Machine-learning estimates, not calculations

β-Ga2O3, Mo_Ga-Se_O complex by estimated HSE06 → binding energy when E_F lies at the host's own trapped hole's level -2.34 eV